Neural-network predictions (not simulated directly)

[ML-r2SCAN] FeNiO5Sc2 [P-6m2]: bulk modulus = 179 GPa
[ML-r2SCAN] Ge2RhTi6 [P-62m]: G = 69 GPa
[ML-r2SCAN] BH6Li2N [R-3]: static relative permittivity = 4.77
[ML-HSE06+SOC] In0.25Al0.75As/AlAs0.3125Sb0.6875 heterojunction, coherently strained to (001)-oriented InP (remark: this method failed a lab check): barrier height for holes going from the first layer to the second layer = -0.54 eV
[an ML model of the study of a defect (r2SCAN, against HSE06's band edges)] Bi7Ge6InO24 [R3], Sn_Ge defect (remark: further charges may be stable): E_form (mid-gap Fermi level, growth conditions favoring the defect) = 0.60 eV
[ML-r2SCAN] CoMo12Si3 [P3m1]: bulk modulus = 260 GPa
[ML-r2SCAN+rVV10] C13H10N4 [Cc], temperature: 300: average LTC at 300 K excluding isotope scattering, from r2SCAN Boltzmann transport calculations = 1.46 W/m-K
[ML-r2SCAN] Co4Zn8Zr [I4/mmm]: G = 58 GPa
[ML-r2SCAN with HSE06's shift] a-Zr-Hf-O-N (cation ratio Zr:Hf = 73:27, N/(N+O) = 0.43) (remark: a learned potential made the glass; this method failed a lab check): predicted optical gap E_opt from Tauc extrapolation = 3.13 eV
[ML-HSE06] a-TaSiYTiOx (Ta:Si:Y:Ti = 39:36:18:7) (remark: a learned potential made the glass): predicted electronic band gap taking tail states into account = 4.77 eV
[an ML model of the study of adsorption in HSE06 (starting from r2SCAN's structures)] Be7Si2O11 [C222], (001) surface: F adsorption energy (HSE06) = 1.01 eV
[ML-r2SCAN with HSE06 band edges] AuIn2 contact to diamond(111) (remark: this method failed a lab check): n-type Schottky barrier height = 4.09 eV
[ML-r2SCAN+rVV10] Se5Sr2Y2 [Fd-3m], Y and Sr on each other's sites, charge: 0: formation energy of a close antisite pair = 0.54 eV
[ML-r2SCAN+rVV10 with HSE06 band edges] 1L-MoS2 contacted by niobium diselenide (remark: this method failed a lab check): n-type Schottky barrier height = 1.42 eV
[ML-r2SCAN] Al7ErPd2 [I4/mmm]: ΔHf = -0.59 eV per atom
[ML-r2SCAN] γ-Ni2Zn11, Ni and Zn on each other's sites, charge: 0: formation energy of a close antisite pair = 0.24 eV